Rough figures, taken from calculations and perturbed at random

formula	symmetry	system	functional	remark	complex binding energy (positive if bound) for (Si_Al–V_Al)[2+] formed from Si_Al[+] + V_Al[+] [eV]
wurtzite AlN	P63mc, no. 186	defect pair of Si on the Al site and the Al vacancy	approximate hybrid DFT (HSE06)	v_Al can rearrange into a lower defect	-0.79